Estimates for ideal, clean interfaces

Compound & Method & Remark & Ideal work of separation [J m⁻²] \\
\hline
tetragonal Ag2BaGeS4(110) on a rhombohedral AlF3(0001) substrate & ML-predicted r²SCAN+rVV10 & - & 0.76 \\
bcc Nb(111) on a cubic AlAs(100) substrate & ML-predicted r²SCAN+rVV10 & this method failed a lab check: work of separation & 3.33 \\
cubic Rb2Se(111) on a tetragonal Sr3SiO5(110) substrate & ML-predicted r²SCAN+rVV10 & - & 0.77 \\
tetragonal Ga2Te5(100) on a cubic ZnSe(111)B substrate & ML-predicted r²SCAN+rVV10 & - & 0.53 \\